Estimates, from a fitted model

Columns: ML-estimated static dielectric constant; ML-estimated formation enthalpy [eV/atom]; ML-estimated compression modulus [gigapascals]; ML-estimated Debye temperature [K]; ML-estimated high-frequency dielectric constant
Ba$_2$GdO$_6$Ta is 38.5 -3.4 150 388 4.47
RuCu$_6$O$_8$Cl$_4$F$_{12}$ is 5.7 -1.0 29 240 3.30
CsLuNb2O7 is 35.2 -3.1 77 319 4.02
ScAlAgAs$_2$HO$_9$ is 9.5 -2.1 90 421 3.19
Lu$_2$CdO$_4$ is 13.3 -3.1 150 333 3.85
Y$_2$MnSrO$_6$ is 18.0 -3.2 150 473 4.64
Ba$_3$Ag$_2$F$_8$ is 11.4 -3.2 53 227 2.36
ErTaTiS$_6$ is 42.8 -1.5 50 268 10.9
NaVPdO$_4$ is 8.9 -1.9 53 356 4.45
Ta$_4$SiS$_8$ is 14.2 -1.1 90 306 12.4
Tb$_3$InI$_{12}$ is 7.8 -1.4 15 117 4.53
LaMn$_2$NbO$_6$ is 30.1 -2.8 140 431 4.88
MgZnTe$_2$ [P-4m2] is 8.8 -0.8 43 207 6.0
Sr2LaSbO6 is 17.8 -3.0 130 417 3.77
K$_2$PtI$_4$ is 5.9 -1.1 11 114 3.63
Cs$_3$KTe$_2$Br$_9$ is 8.0 -1.3 12 122 3.82
InZrTaO$_6$ is 26.7 -3.0 190 492 4.52
SiGePbO$_6$ [P312] is 12.0 -2.0 130 430 3.94
Ca5Nb2Ta2O15 is 34.0 -3.3 140 486 4.29
Ca$_2$TiO$_4$ is 39.6 -3.4 140 612 4.36
Ba$_2$Fe$_2$Se$_2$O$_3$ is 16.7 -2.0 63 265 6.0
TbBiO$_3$ is 29.3 -2.5 90 288 5.1
DySmO3 is 21.4 -3.8 150 399 4.11
NaGaSe$_2$ is 11.9 -1.0 31 207 5.4
Cd$_{0.97}$Zn$_{0.03}$As$_2$ is 17.1 -0.09 45 215 11.2
DyHTeO5 is 13.9 -2.1 130 422 3.72
Dy$_5$Sr$_4$Mo$_4$B$_3$O$_{24}$ is 14.2 -3.0 130 418 3.99
LiMnF$_3$ [Pm-3m] is 9.0 -3.0 75 470 2.05
Ni2EuNbO6 is 18.8 -2.4 160 437 4.99
CsNi2B2F11 is 4.32 -2.8 27 302 1.88
ZnSi(BO3)2 is 8.7 -2.6 170 724 3.05
Sr$_4$GdB$_3$O$_{10}$ [Cm] is 10.8 -3.3 90 408 3.08